compound  space group  case  theory  remark  (0/−) charge transition level above the VBM [eV]
Bi$_2$(SO$_4$)(TeO$_3$)$_2$  No. 15  bromine on the oxygen site  ML-r2SCAN with HSE06 band edges  further charges may be stable  3.33
ordered Mg$_{0.25}$Zn$_{0.75}$O  No. 8  interstitial hydrogen atom  ML-DD-RSH-CAM  further charges may be stable  4.96
Ag$_3$AlS$_3$  No. 14  strontium on the silver site  ML-r2SCAN+rVV10 with HSE06 band edges  further charges may be stable  2.01
Mg$_2$Hf$_7$O$_{16}$  No. 148  missing hafnium atom  ML-DFT-HSE06  further charges may be stable  1.54
SrAu2O4  I41/a  Sr on Au's site  ML-DFT-HSE06  further charges may be stable  0.96
Ag$_2$VO$_2$(AsO$_4$)  No. 2  tin on the vanadium site  ML-r2SCAN with HSE06 band edges  further charges may be stable  1.31
Pb$_3$ZrTi$_2$O$_9$  No. 25  aluminum on the titanium site  ML-r2SCAN with HSE06 band edges  further charges may be stable  0.21
Ti$_2$(CN$_2$)N$_2$  No. 164  aluminum on the titanium site  ML-DFT-HSE06  further charges may be stable  0.23